Learned estimates of DFT results for real and hypothetical materials (not calculations)

Task: estimate the ML-DFT (r2SCAN) result for SnMn2AsP (P31m).
Answer: largest phonon DOS gap 34 1/cm

Q: What does ML-r²SCAN+rVV10 give for Ca₄SbNTe (Cmcm, #63)?
A: The largest phonon DOS gap is 13 1/cm.

Q: What does ML-r²SCAN+U give for LaDyO3 (R-3c)?
A: The largest phonon DOS gap is 37 1/cm.

Task: estimate the ML-r²SCAN+U result for Ta₃TiCrCoO₁₂ (P1̄, #2).
Answer: largest phonon DOS gap 11 1/cm

Task: estimate the ML-DFT (r2SCAN) result for Ba3CaGe2Se8 (R3).
Answer: largest phonon DOS gap 55 1/cm

Q: What does ML-r²SCAN+U+rVV10 give for SiSnVF₆ (Pm, #6)?
A: The largest phonon DOS gap is 104 1/cm.

Q: What does ML-r²SCAN+rVV10 give for Cs₂ZrBr₄Cl₂ (Pm, #6)?
A: The largest phonon DOS gap is 53 1/cm.

Q: What does ML-DFT (r2SCAN) give for FeAl2S4 (I-42m)?
A: The largest phonon DOS gap is 36 1/cm.

Task: estimate the ML-DFT (r2SCAN) result for Mn₂CoAs (Imm2, #44).
Answer: largest phonon DOS gap 0 1/cm

Q: What does ML-DFT (r2SCAN) give for K₃Be₂ZnIn₁₂As₉Se₉ (P1̄, #2)?
A: The largest phonon DOS gap is 163 1/cm.

Task: estimate the ML-DFT (r2SCAN) result for CsLaMo₂O₈ (P2/c, #13).
Answer: largest phonon DOS gap 203 1/cm

Task: estimate the ML-DFT (r2SCAN) result for Hg₆Cd₂ZrTi₇O₂₄ (R3, #146).
Answer: largest phonon DOS gap 39 1/cm

Q: What does ML-DFT (r2SCAN) give for Ba₆Zn₂₃ (Fm3̄m, #225)?
A: The largest phonon DOS gap is 4 1/cm.

Q: What does ML-r²SCAN+rVV10 give for Fe₂MgSeS₂ (Cmc2₁, #36)?
A: The largest phonon DOS gap is 21 1/cm.

Task: estimate the ML-DFT (r2SCAN) result for NaLi₂LaAs₂ (P31c, #159).
Answer: largest phonon DOS gap 50 1/cm

Q: What does ML-r²SCAN+rVV10 give for ZnGa2Se4 (I-4)?
A: The largest phonon DOS gap is 12 1/cm.